Machine-learning estimates, not calculations

Within estimated r²SCAN+rVV10, the orthorhombic YSi (111)/tetragonal ZrAl₃ (001) interface is found to have an ideal work of separation (W_sep) of 2.17 J/m2.
the cubic LaCd (110)/antifluorite Rh₂P (111) interface was studied in estimated r²SCAN+rVV10, where its ideal work of separation (W_sep) equals 2.79 J/m2.
the orthorhombic CaBr₂ (010)/cubic SnF₃ (100) interface was studied in estimated r²SCAN+rVV10, where its ideal work of separation (W_sep) equals 0.44 J/m2.
Within estimated r²SCAN+rVV10, Pnma Cr3C2(001) on Fdd2 Y3Ge5(011) is found to have an ideal work of separation (W_sep) of 3.37 J/m2.
C2/c Nb2O5(100) on R-3c AlF3(0001) was studied in estimated r²SCAN+rVV10, where its ideal work of separation (W_sep) equals 1.22 J/m2.
Within estimated r²SCAN+rVV10, P21/c NdPO4(001) on P21/c HfO2(11-1) is found to have an ideal work of separation (W_sep) of 1.55 J/m2.
Within estimated r²SCAN+rVV10, the orthorhombic YSi (010)/tetragonal CdSnAs₂ (110) interface (remark: this method failed a lab check: work of separation) is found to have an ideal work of separation (W_sep) of 1.58 J/m2.
P213 PdGa(110) on Fm-3m Ca(110) was studied in estimated r²SCAN+rVV10, where its ideal work of separation (W_sep) equals 2.51 J/m2.
P-3m1 AgScSe2(0001) on F-43m GaAs(111)A was studied in estimated r²SCAN+rVV10, where its ideal work of separation (W_sep) equals 1.11 J/m2.
Within estimated r²SCAN+rVV10, the rhombohedral PdCoO₂ (0001)/rhombohedral CuAlO₂ (11-20) interface (remark: this method failed a lab check: work of separation) is found to have an ideal work of separation (W_sep) of 2.26 J/m2.
the hexagonal Mg (0001)/cubic CdSe (111)A interface was studied in estimated r²SCAN+rVV10 (remark: this method failed a lab check: work of separation), where its ideal work of separation (W_sep) equals 1.06 J/m2.
Within estimated r²SCAN+rVV10, the cubic InP (100)/cubic C (100) interface is found to have an ideal work of separation (W_sep) of 3.73 J/m2.